Surrogate-model predictions for real and hypothetical materials (not simulated directly):

Nb₂Zn₃Pd intermetallic (space group No. 194) by ML-r2SCAN → λ at the reflectance dip 478 nm
La₅Y₅Ir₂Se₈ (lanthanum yttrium iridium selenide) (space group No. 139) by ML-r2SCAN → λ at the reflectance dip 605 nm
HfSc₁₀Pd₄Pt₃Rh₄ (space group No. 216) by ML-r2SCAN → λ at the reflectance dip 432 nm
Y2Au3Zn5 (space group Ibam) by ML-r2SCAN → λ at the reflectance dip 415 nm
Ta₃Ti₉Co₃Ni₂Rh (space group No. 123) by ML-r2SCAN → λ at the reflectance dip 472 nm
AlLu₂Se₄ (aluminum lutetium selenide) (space group No. 227) by ML-r2SCAN → λ at the reflectance dip 658 nm
Ge₆InSb₂ (space group No. 160) by ML-r2SCAN → λ at the reflectance dip 545 nm
Au₃Ti intermetallic (space group No. 194) by ML-r2SCAN → λ at the reflectance dip 461 nm